Estimates for ideal, clean interfaces

orthorhombic Hf3AlN(010)/cubic yttrium dihydride (110) was studied in ML-estimated r2SCAN+rVV10, where its work of separation equals 2 J/m². Within ML-estimated r2SCAN+rVV10, tetragonal dimolybdenum nitride (101)/cubic MgAg(110) is found to have a work of separation of 2.9 J/m².